{"compound": "GaZr2LaC", "space_group": "P2", "method": "ML-DFT (r2SCAN)", "theoretical density [g/cm³]": 6.35}
{"compound": "AgCa2LiB2S6", "space_group": "P21/c", "method": "ML-hybrid DFT (HSE06)", "theoretical density [g/cm³]": 2.81}
{"compound": "CrRu2IrSi6", "space_group": "Pbcn", "method": "ML-DFT (r2SCAN)", "theoretical density [g/cm³]": 7.38}
{"compound": "AlZnYLa", "space_group": "P-3", "method": "ML-DFT (r2SCAN)", "theoretical density [g/cm³]": 5.24}
{"compound": "TlSc6Mg2Te2As3", "space_group": "C2/m", "method": "ML-DFT (r2SCAN)", "theoretical density [g/cm³]": 5.17}
{"compound": "Sc6GeC2S3", "space_group": "C2/m", "method": "ML-DFT (r2SCAN)", "theoretical density [g/cm³]": 3.84}
{"compound": "FrCa6CuGe4Cl30", "space_group": "P3", "method": "ML-r2SCAN+rVV10", "theoretical density [g/cm³]": 2.72}
{"compound": "Rh4RuV", "space_group": "Cmmm", "method": "ML-revTPSS", "theoretical density [g/cm³]": 11.7}
{"compound": "Ga3O7As", "space_group": "R3m", "method": "ML-DFT (r2SCAN)", "theoretical density [g/cm³]": 5.18}
{"compound": "Ti2CoZr2N5", "space_group": "P-1", "method": "ML-DFT (r2SCAN)", "theoretical density [g/cm³]": 6.26}
{"compound": "VRb3Te4", "space_group": "Pnma", "method": "ML-r2SCAN+rVV10", "theoretical density [g/cm³]": 4.26}
{"compound": "PdY6C4", "space_group": "Cmcm", "method": "ML-DFT (r2SCAN)", "theoretical density [g/cm³]": 5.43}